Estimates, from a fitted model

Columns: ML-estimated band-gap energy [eV]; ML-estimated hardness [GPa]
rhombohedral Ge<sub>0.8</sub>Si<sub>0.2</sub>Cu<sub>2</sub>S<sub>4</sub> (R-3m): 1.47 3.08
PdOS (Pbca): 1.17 4.83
Al<sub>0.06</sub>Ga<sub>0.94</sub>N: 3.45 16.0
Al<sub>0.2</sub>In<sub>0.8</sub>N: 1.63 9.3
O<sub>0.6</sub>C<sub>5.4</sub>I<sub>2</sub>F<sub>3</sub>: 2.04 1.86
EuI<sub>3</sub>: 1.71 0.78
As2GeMg: 1.49 5.5
KSnNbTe<sub>5</sub>: 0.57 1.34
Pb0.4Ca0.291Mn0.009Sr0.3MoO4: 3.28 3.42
YCuBi5O10: 1.84 4.35
Cu<sub>2</sub>GeSe<sub>2.2</sub>S<sub>0.8</sub>: 1.12 2.90
Ba<sub>0.95</sub>Sr<sub>0.05</sub>NdInO<sub>4</sub>: 4.08 6.1
Ag<sub>6</sub>Si<sub>2</sub>Se<sub>7</sub>: 1.71 1.34
NaFeCr<sub>2</sub>O<sub>8</sub>: 1.54 4.44
La<sub>3</sub>PS<sub>5</sub>I<sub>2</sub>: 2.79 2.23
KCdCO<sub>3</sub>Cl: 4.93 1.47
Cs4Mn2Zn2Ga2S9: 3.14 2.12
NaPbPS<sub>4</sub>: 2.60 1.11
SrGeP1.6As0.4: 1.51 5.6
BAgSO: 3.11 2.92
Cs<sub>7</sub>TaAs<sub>4</sub>: 1.24 1.14
Yb<sub>0.51</sub>Bi<sub>0.49</sub>SeI: 1.15 1.20
CaHBr<sub>0.6</sub>Cl<sub>0.4</sub>: 5.05 1.46
ZrNa2S3: 2.80 1.81